# Estimates from a network trained on simulations

- Ce₈Sn₅Se in I4̄: ML-r²SCAN predicted bandgap 0.00 eV